These calculated values have been blurred a little, so none is exact

formula	symmetry	system	method	remark	result
bulk hexagonal BN	-	substitutional Si on the B site next to substitutional B on the N site	approximate HSE06	-	position of the 0/-1 level above the VBM 3.16 eV
HfO2	Pca21	Ta on Hf's site next to interstitial H	approximate HSE06	-	transition level above valence band (-2/-3) 5.71 eV
LiTaO3	-	Zr interstitial [+4], rhombohedral	approximate HSE06	The r2SCAN search in the smaller supercell gave a path whose top lies 0.2 eV above this path's highest saddle in that same cell; In r2SCAN the search met a form with two or more host atoms on other elements' sites, 1.7 eV under the path's top	rate-limiting migration barrier (in all three dimensions) 4.14 eV
Hf0.5Zr0.5O2 in hafnia's polar orthorhombic form, with Hf and Zr in alternate (001) planes	-	O vacancy and a single Mg atom replacing Hf side by side	approximate HSE06	the host may rearrange around Mg_Hf–v_O(+2); a lower state of Mg_Hf–v_O(+2) may be missing; the host may rearrange around Mg_Hf(0)	reaction energy gain for Mg_Hf(0) + v_O(+2) → Mg_Hf–v_O(+2) 1.55 eV
monoclinic ZrO2	-	interstitial H atom as a nearest neighbour of a single C atom replacing O	approximate HSE06	C_O–H_i(+7) may not be converged; C_O(+6) may not be converged	binding energy (positive if they attract) (C_O(+6) + H_i(+1) → C_O–H_i(+7)) -0.12 eV
zinc-blende CdTe	-	nearest-neighbour configuration of As substituting for Te and substitutional P on the Te site	approximate HSE06	a lower state of As_Te–P_Te(+1) may be missing; the host may rearrange around P_Te(+1)	binding energy of the complex formed via As_Te(0) + P_Te(+1) → As_Te–P_Te(+1) 0.98 eV
wurtzite GaN	-	substitutional F on the N site paired with O on the N sublattice at nearest-neighbour distance	approximate HSE06	-	ε(+3/+1) above the valence band maximum 1.72 eV
α-quartz SiO2	-	P at a site normally held by Si adjacent to Mg at a site normally held by Si	approximate HSE06	the host may rearrange around Mg_Si(0)	binding energy with pair and constituents neutral 6.2 eV
wurtzite AlN	P63mc	Li_Al substitution next to a Ti atom occupying an Al site	approximate HSE06	-	binding energy (positive if they attract) (Fermi level at the conduction band's bottom) -0.17 eV
hexagonal La2O3	-	vanadium diffusing interstitially, q=+2, unpaired electrons: 3	approximate DFT-HSE06	The lowest form's or the saddle's largest moves, in the smaller cell and then in HSE06, add up to over 0.8 Å, so HSE06's value is less sure	migration energy in the (0 0 1) plane 1.52 eV
In2O3	Ia-3	Li(i) in charge state +1, bixbyite	approximate r2SCAN	-	energy barrier for diffusion (excluding formation) (in all three dimensions) 0.26 eV
CaF2	-	Pd interstitial carrying total charge 0, fluorite-type	approximate r2SCAN	-	long-range migration barrier (in all three dimensions) 1.01 eV
4H-SiC	-	C_i defect as a nearest neighbour of Ge substituting for Si	approximate HSE06	-	binding energy (attraction positive) for Ge_Si(0) + C_i(-2) → Ge_Si–C_i(-2) -0.13 eV
C-type Y2O3	-	N_O-H_i pair	approximate HSE06	-	transition level above valence band (0/-2) 4.5 eV
HfSiO4	I41/amd	La_Hf substitutional defect next to substitutional La on the Hf site	approximate HSE06	-	pair binding energy for a Fermi level at the conduction band's bottom 0.06 eV
zinc-blende GaP	F-43m	N on P's site next to Si on Ga's site	approximate HSE06	-	binding energy evaluated at mid-gap -0.28 eV
BeO	P63mc	interstitial fluorine diffusion, wurtzite, charge -1	approximate r2SCAN	-	migration energy (within the (0 0 1) plane) 0.76 eV
zinc-blende GaAs	-	single Te atom replacing As and a single Se atom replacing As on neighbouring sites	approximate HSE06	-	binding energy (positive if they attract) (between neutral defects) -0.57 eV
2H-MoS2	-	nearest-neighbor pair of Re on the Mo site and O replacing a S atom	approximate HSE06	at or just beyond a band edge in HSE06	0/-1 thermodynamic level (from VBM) 1.44 eV
cubic diamond (C)	-	single N atom replacing C adjacent to S substituting for C	approximate HSE06	N_C–S_C(-1) has rearranged away from the named sites	thermodynamic +1/-1 level above the valence band 3.55 eV
rock-salt MgO	-	+2 state of Hf in interstitial configuration, unpaired electrons: 2	approximate HSE06	If the spin changes on the way, to 0 unpaired electrons, the barrier in r2SCAN could be as low as 0.82 eV; If the spin changes on the way, to 0 unpaired electrons, the barrier in HSE06 could be as low as 0.78 eV	migration barrier (in all three dimensions) 1.84 eV
SrTiO3	-	interstitial Cr atom with charge +2, tetragonal, unpaired electrons: 4	approximate HSE06	The search reached its limit of time before it had tried every likely hop, so a lower path is likelier than usual; The lowest form's or the saddle's largest moves, in the smaller cell and then in HSE06, add up to over 0.8 Å, so HSE06's value is less sure	energy barrier for diffusion (excluding formation) (in all three dimensions) 2.71 eV
rutile GeO2	-	N on the O sublattice and H at an interstitial site on neighbouring sites	approximate HSE06	-	binding energy (positive if they attract) (between neutral defects) 3.56 eV
wurtzite ZnO	P63mc	N_O substitutional defect immediately neighbouring Cu substituting for Zn	approximate HSE06	the host may rearrange around N_O(+3)	defect-pair binding energy for Cu_Zn(0) + N_O(+3) → Cu_Zn–N_O(+3) 1.03 eV